Approximate values from a learned model for materials that may not exist (not first-principles results):

[ML-HSE06 + spin-orbit coupling] In₀.₅₆₂₅Al₀.₄₃₇₅As₀.₉₃₇₅P₀.₀₆₂₅/CdS heterojunction, (001) orientation, at the in-plane lattice constant of GaAs (remark: this method failed a lab check): valence band offset of the first layer with respect to the second layer = 1.29 eV